These calculated values have been blurred a little, so none is exact

Calculations on the As-on-C substitution paired with the Mg_C substitutional defect at nearest-neighbour distance in diamond with approximate HSE06 yield a charge transition level (+1/0) below the conduction band minimum of 2.85 eV.
With approximate HSE06, we obtain for Cl on S's site next to Se on S's site in 2H-MoS2 [P63/mmc] (remark: Cl_S–Se_S(0) has its parts in two layers) a E_C − ε(+1/0) of 0.58 eV.
Calculations on a vacancy on the Ga site in zinc-blende GaAs with approximate HSE06 (remark: v_Ga can rearrange into a lower defect) yield an energy of the -2/-3 transition below the conduction band bottom of 0.53 eV.
With approximate HSE06, we obtain for the Ga_In-O_i complex in bixbyite In2O3 a +1/0 transition level relative to the CBM (downward) of 1.62 eV.